Learned estimates of DFT results:

compound	space group	system	method	remark	result
tetragonal LiPuGaTe	P4/nmm	-	ML-r²SCAN	-	energy of formation -0.91 eV/atom
monoclinic Pb<sub>2</sub>CaUO<sub>6</sub>	P2<sub>1</sub>/c	neutral O vacancy, O-rich	ML-r²SCAN	-	defect formation energy 4.08 eV
Rh4AgZnGa2	P4/mmm	-	ML-r²SCAN	-	plasma frequency 5.50 eV
C8H8Ag2N4O5Se	P-1	-	ML-r2SCAN+rVV10	-	shear modulus 9.1 GPa
non-crystalline Zn–Bi–O (42.7 at.% Zn, 5.8 at.% Bi and 51.5 at.% O)	-	-	ML-r²SCAN	a learned potential made the glass	static dielectric constant 14.4
YAgGa	C2/m	-	ML-r²SCAN	-	energy of formation -0.54 eV/atom
Al<sub>0.6875</sub>Ga<sub>0.3125</sub>As<sub>0.6875</sub>P<sub>0.3125</sub>–InAs<sub>1−x</sub>P<sub>x</sub> (x = 0.3125) heterointerface, pseudomorphic on InP(001)	-	-	ML-HSE06 + spin-orbit coupling	this method failed a lab check	electron barrier from the first layer into the second -0.59 eV
non-crystalline Si–Al–P–O (22.8 at.% Si, 11.2 at.% Al, 1.1 at.% P and 65 at.% O)	-	-	ML-r2SCAN+rVV10	a learned potential made the glass	formation energy -2.99 eV/atom
rhombohedral LiLaTe<sub>2</sub>	R-3m	neutral Te vacancy, Te-rich	ML-r2SCAN+rVV10	-	defect formation energy 3.95 eV
orthorhombic VSe<sub>5</sub>	C222<sub>1</sub>	H interstitial	an ML model of the study of a defect (r2SCAN+rVV10, against HSE06's band edges)	further charges may be stable	defect's formation energy in mid-gap, under the growth that favours it 1.19 eV
orthorhombic Zr<sub>3</sub>Co<sub>7</sub>Cu<sub>3</sub>Ni<sub>20</sub>Ir<sub>3</sub>	P222<sub>1</sub>	-	ML-r²SCAN	-	phonon-limited resistivity at 300 K 27.0 μΩ cm
HfSiOTe3	C2/c	-	ML-r²SCAN	-	shear modulus 15.8 GPa
BaWO<sub>4</sub>(101) (scheelite type)–Cu(001) interface	-	-	ML-r2SCAN+rVV10 with HSE06 band edges	-	electron barrier 2.44 eV
cubic Y<sub>3</sub>Ru<sub>8</sub>Al<sub>5</sub>	Pm-3m	-	ML-r²SCAN	-	energy of formation -0.47 eV/atom
Fd-3m MgRh2O4(100) on Fm-3m ZrO2(111)	-	-	ML-r2SCAN+rVV10 with HSE06 band edges	-	valence offset (film less substrate) 1.27 eV
hexagonal Pd<sub>3</sub>Sc<sub>2</sub>S<sub>6</sub>	P6<sub>3</sub>/mmc	Pd vacancy	ML-r2SCAN with HSE06 band edges	further charges may be stable	transition level above valence band (0/-1) 0.46 eV
orthorhombic CoTa<sub>2</sub>O<sub>6</sub> (cobalt(II) tantalate)	Pbcn	(010) face, from the bulk band edges	ML-r2SCAN+U	-	ionization energy 7.47 eV
Sc6C2PS3	C2/m	-	ML-r²SCAN	-	energy of formation -1.69 eV/atom
monoclinic RbSb<sub>2</sub>	C2/m	-	ML-r2SCAN+rVV10	-	hole mass 0.55 m_e
monoclinic Ca<sub>3</sub>Al<sub>2</sub>O<sub>6</sub> (C3A)	P2<sub>1</sub>/c	(100) face	ML-r²SCAN	-	surface energy 1.02 J/m2
non-crystalline Ta–Mg–Ti–O (25.15 at.% Ta, 4.6 at.% Mg, 0.92 at.% Ti and 69.33 at.% O)	-	-	ML-r2SCAN with HSE06's shift	a learned potential made the glass; this method failed a lab check	predicted Tauc gap 4.66 eV
In<sub>0.125</sub>Ga<sub>0.875</sub>As<sub>0.6875</sub>Sb<sub>0.3125</sub>–Al<sub>0.625</sub>Ga<sub>0.375</sub>As<sub>0.5625</sub>P<sub>0.4375</sub> heterointerface, pseudomorphic on GaAs(001)	-	-	ML-HSE06 + spin-orbit coupling	this method failed a lab check	hole barrier from the first layer into the second 1.04 eV
non-crystalline Zr–Lu–Nb–O (18.3 at.% Zr, 11.7 at.% Lu, 4.5 at.% Nb and 65.5 at.% O)	-	-	ML-r2SCAN+rVV10	a learned potential made the glass	formation energy -3.61 eV/atom
non-crystalline Ge–Pb–O (20.6 at.% Ge, 19 at.% Pb and 60.3 at.% O)	-	-	ML-r2SCAN+rVV10	a learned potential made the glass	formation energy -1.60 eV/atom
orthorhombic PdInF<sub>5</sub>	C222<sub>1</sub>	-	ML-r²SCAN	-	mean electron mass 7.8 m_e
I4/mmm Ba<sub>2</sub>ZrO<sub>4</sub>(001) grown on Fd-3m ZnAl<sub>2</sub>O<sub>4</sub>(110)	-	-	ML-r2SCAN+rVV10 with HSE06 band edges	-	valence offset (film less substrate) 1.74 eV
non-crystalline Sn–Hf–In–W–O (18.5 at.% Sn, 8.9 at.% Hf, 3.3 at.% In, 2.3 at.% W and 66.9 at.% O)	-	-	ML-r2SCAN with HSE06's shift	a learned potential made the glass; this method failed a lab check	predicted Tauc gap 3.35 eV
aurostibite (gold diantimonide)	-	-	ML-r²SCAN	-	energy of formation -0.07 eV/atom
Er<sub>5</sub>Si<sub>3</sub>/ZnO(0001) stack	-	-	ML-r²SCAN	-	interface energy -5.07 J/m²
tetragonal AgMnOSe	P4/nmm	-	ML-HSE06	-	predicted band gap 0.00 eV
YZn on 6H-SiC(000-1)	-	-	ML-r2SCAN with HSE06 band edges	this method failed a lab check	electron barrier 1.87 eV
triclinic C<sub>2</sub>H<sub>8</sub>NAgO<sub>6</sub>Bi<sub>2</sub>	P-1	-	ML-r2SCAN+rVV10	-	hole mass 3.8 m_e